# Properties predicted by machine learning (not first-principles results)

When FeInEu3La3O12 (#4) (at 300 K) is calculated with ML-DFT-r2SCAN, the isotopically pure lattice thermal conductivity is 2.38 W/(m K).
We ran ML-r2SCAN+rVV10 on Ir2P (100) deposited on Al (100) (remark: this method failed a lab check) and found that its work of separation is 6.16 J/m².
When C on As's site in Ti2Ir2BiAs (Pm) (in the growth that favours it most) is calculated with ML-r2SCAN with HSE06 band edges (remark: further charges may be stable), the formation energy with Fermi level in mid gap is 5.07 eV.
We ran ML-r2SCAN+rVV10 on the Re (0001)–monolayer PbI2 interface and found that its unrelaxed work of separation is 0.68 J/m².